Estimated by a model fitted to DFT

1. monoclinic HfO2 (P21/c), complex of Be on the Hf site and Si in place of one Hf atom: surrogate HSE06 pair binding energy (Be_Hf(-2) + Si_Hf(0) → Be_Hf–Si_Hf(-2)) 0.83 eV
2. 4H-SiC (P63mc), Cl on the C sublattice immediately neighbouring the Cr_i defect: ML-estimated HSE06 defect-pair binding energy for Cl_C(-1) + Cr_i(0) → Cl_C–Cr_i(-1) 1.54 eV